Surrogate-model predictions.

With ML-r²SCAN, we obtain for SrRh2GeSn [I4mm, no. 107] a C33 of 98 GPa.